Output of a DFT surrogate for known or invented materials.

According to ML-DFT (r2SCAN), amorphous silicon strontium aluminum oxide (Sr/(Si+Sr+Al) = 0.33, Al/(Si+Sr+Al) = 0.11) (remark: a learned potential made the glass) has a formation energy E_f of -3.1 eV/atom.
At the ML-hybrid DFT (HSE06) level, ScTeI7 in P6_3/mmc shows an estimated E_g of 2.1 eV.
At the ML-r²SCAN+rVV10 level, IrAlBa2Se5 in Cmc2_1 shows a modulus of rigidity (G) of 23 GPa.
At the ML-r²SCAN+U+rVV10 level, ordered Cs1.5Rb1.5NiAg2Br4.5Cl4.5 in I4/mmm shows an estimated E_g of 0.0 eV.
At the ML-DFT (r2SCAN) level, the interchange of one Mo atom and one Sb atom in Mo2SbS2 in P2_1/m (charge: 0) shows a swap energy ΔE_swap for two nearby atoms of 5.5 eV.
At the ML-DFT (r2SCAN) level, SmAsS3 in Pnma shows an optical dielectric constant of 9.
At the ML-DFT (r2SCAN) level, the (0001) surface of Ta8Al2SnGeTe4 in P-6m2 shows a surface energy σ of 0.1 J/m^2.
At the ML-hybrid DFT (HSE06) level, amorphous Ga19Ge6Se75 (remark: a learned potential made the glass) shows an estimated bandgap energy with band tails omitted of 1.9 eV.
At the ML-DD-RSH-CAM level, Se vacancy in RbAsSe2 in Pbca (remark: further charges may be stable) shows a (0/+) charge transition level above the VBM of 1.0 eV.
At the ML-r²SCAN+rVV10 with HSE06 band edges level, Sr3P4(100) on a RuAl2(001) substrate shows a valence band offset ΔE_v (positive if lower in RuAl2) of -1.0 eV.
According to ML-r²SCAN+rVV10, the (01-15) facet of ordered K0.5Na0.5CaCl3 in R3 has an IP of 7.0 eV.
At the ML-DFT (r2SCAN) level, calcium ferrite-type In2SrO4 (at 300 kelvin) shows an isotope-pure lattice thermal conductivity (LTC) of 7 W/m-K.
According to ML-r²SCAN+rVV10, amorphous Te86Ca14 oxide (remark: a learned potential made the glass) has a Young's modulus of 44 GPa.
At the ML-DFT (r2SCAN) level, the (102) facet of ZnCdSiTe4 in I-4 shows an IP of 5.4 eV.
At the ML-r²SCAN+rVV10 with HSE06 band edges level, InGa3N4(010) [wurtzite (11-20)] on a SrTiO3(110) substrate shows a valence band offset ΔE_v (positive if lower in SrTiO3) of 1.6 eV.
According to ML-r²SCAN+rVV10, P6/mmm LaCu2(0001) on P63/mmc MoS2(0001) (remark: this method failed a lab check) has a work of separation per unit area of 1.4 J/m^2.